Estimates, from a fitted model

For each compound: ML-estimated band gap [electron volts]; ML-estimated average atomic volume [Å^3]; ML-estimated melting point [K]
Be₁.₄Mg₀.₆SiO₄ | 8.47 9.15 1900
Si₀.₆Sn₀.₄Te | 0.82 29.6 810
Se0.98Al0.02O2 | 4.07 14.70 610
YbSb₁.₈₄Bi₀.₁₆S₄ | 1.05 24.1 1100
yttrium scandium oxide Y₁.₉₈Sc₀.₀₂O₃ | 5.69 14.90 2600
Mn2OS (space group P63mc) | 2.95 16.39 1700
NaCeSnSe3 | 1.44 27.6 1300
HfNF | 3.33 12.24 2200
RbCu₀.₉₉Li₀.₀₁ZrS₃ (space group Cmcm) | 1.43 22.3 1300
CdH₂SO₄ | 5.35 11.46 760
TmV2BiSe8 | 0.56 24.3 1200
NdTeAuS₆ | 1.58 24.4 980
Ge0.25C0.75 | 3.32 8.96 2000
CuAs0.99Al0.01Se2 | 1.29 21.7 750
cadmium barium sulfide Cd₀.₈₅Ba₀.₁₅S | 2.50 25.2 1500
Co₀.₉₉Cu₀.₀₁SO₄ | 3.99 11.39 1100